Estimated by a model fitted to DFT

Calculations on Cmce CoGe2(110) on R-3m RbSmO2(0001) with ML-predicted r2SCAN+rVV10 (remark: this method failed a lab check: work of separation) yield a work of separation of 0.57 J/m².
With ML-predicted r2SCAN+rVV10, we obtain for TiS₃(001) on top of HfO₂(001) [Pbca] a work of separation of 0.31 J/m².